# A fitted model's guesses (not simulated directly)

We ran ML-DFT-r2SCAN on Ga4CO4 (space group Cmc21, #36) and found that its vibrational free energy (100 K) is 73 meV/atom.